Estimates, from a fitted model

Columns: ML-estimated lattice constant c [Å]; ML-estimated bulk modulus K [GPa]; ML-estimated modulus of rigidity [GPa]
DyTiPt₁₁ (I4/mmm, #139): 8.2 229 76
Ba8Sn3Bi5 (I4/mmm): 13.4 29.0 16.2
LiAs₂Pt₂ (P4/nmm, #129): 9.2 117 22.6
KH₃C₃Br₃ClO₃ (P6₃/mmc, #194): 9.2 9.7 5.5
SnS₀.₀₄O₁.₉₆ (P4₂/mnm, #136): 3.74 206 100
Zr₀.₁₉V₀.₈₁B₂ (P6/mmm, #191): 4.19 244 227
GdPt₄Fe (P6/mmm, #191): 4.98 195 75
Ta10Ge6Ni (P-31m): 4.94 206 101
CeBrN (P4/nmm, #129): 9.4 44.3 29.7
Cu₂Ag₂Sc (I4/mmm, #139): 5.9 107 41.5
MgGe₄Ru (I4/mcm, #140): 8.8 102 63
SmCoP (P4/nmm, #129): 9.1 118 58
DyCdPd (P6̄2m, #189): 3.64 85 28.6
GaBiOCl4 (I-4): 10.5 19.0 9.3